Machine-learning estimates, not calculations

We ran estimated r2SCAN+rVV10 on P63/mmc Ti(10-10) on Pm-3m LuPd(100) and found that its ideal work of separation is 3.55 J m-2.